triclinic Ba2 Ca1 F6 (P-1)
functional: ML-r²SCAN+rVV10 and HSE06
static dielectric constant κ: 9.0

BeAu on ZnO(0001)
functional: ML-r²SCAN with HSE06 band edges
remark: this method failed a lab check
Schottky barrier height for electrons: -0.74 eV

orthorhombic ordered Al1.5In4.5GaSi4As7 (Cmcm)
functional: ML-HSE
optical permittivity ε_opt: 12.1

triclinic C13H8ClNO3 (P-1)
functional: ML-r²SCAN
estimated electronic band gap: 2.33 eV

trigonal Li4 Mg2 Se2 Si1 (P-3m1), point defect Se_i
functional: ML-DD-RSH-CAM
remark: further charges may be stable
(+/0) defect level above the top of the valence band: 0.38 eV

BiOCl(001) on NdN(100)
functional: ML-r²SCAN+rVV10
remark: this method failed a lab check
work of separation: 0.46 J/m²

amorphous Zn61Si30Ni9 oxide
functional: ML-r²SCAN+rVV10
remark: a learned potential made the glass
density: 4.35 g/cm³

monoclinic Hf14 Ir2 Mo1 Ru7 Zr7 (Pm)
functional: ML-r²SCAN
estimated electronic band gap: 0.00 eV